Machine-learning estimates, not calculations

crystal; symmetry; system; method; remark; result
BN; P63/mmc; 0 state of diffusing Ru interstitials, hexagonal; surrogate r2SCAN; -; migration enthalpy 0.34 eV
anatase TiO2; -; Ba occupying one Ti site and substitutional Te on the O site side by side; estimated HSE06; -; binding energy (attraction positive) for Ba_Ti(-2) + Te_O(+2) → Ba_Ti–Te_O(0) 1.14 eV
WSe2; P63/mmc; hafnium migration by the interstitial mechanism, bulk 2H, charge +4; surrogate r2SCAN; -; hopping barrier for long-range diffusion 1.69 eV
Si2N2O; Cmc21; substitutional Cu on the Si site as a nearest neighbour of Al at a site normally held by Si; ML-predicted HSE06; -; binding energy (positive if they attract) (Fermi level at the conduction band's bottom) -1.82 eV
GaN; P63mc; migration of interstitial Zr, wurtzite, charge +4; ML-r2SCAN; -; migration barrier 1.68 eV
C; Fd-3m; nearest-neighbour pair of Cl at an interstitial site and the Ge_C substitutional defect; estimated HSE06; shallow levels aren't counted; +1/0 level relative to the VBM 2.88 eV
ferroelectric orthorhombic HfO2; -; As occupying one Hf site directly beside one Ca atom in place of a host Hf atom; surrogate HSE06; -; binding energy of the -3 complex 0.01 eV
β-Ga2O3; C2/m; Zn on Ga's site next to interstitial O; ML-estimated HSE06; shallow levels aren't counted; transition level above valence band (+2/+1) 0.46 eV